| formula | functional | remark | result |
|---|---|---|---|
| amorphous Nb74Al26 oxide | ML-r²SCAN | a learned potential made the glass | low-frequency dielectric constant 17.5 |
| RuAl(110)/Sr-terminated SrVO₃(001) stack | ML-r2SCAN+rVV10 | this method failed a lab check | work of separation W_sep 1.14 J/m² |